Learned estimates of DFT results for known or invented materials (not first-principles results):

At the ML-r2SCAN level, In16Zr7Cu (P2/m) shows a maximum local magnetic moment of 0.286 μ_B.
At the ML-r²SCAN+rVV10 level, Cd2LaBa4SbP4 (P-6m2) shows a lattice vibrational free energy at 200 K of -9.5 meV per atom.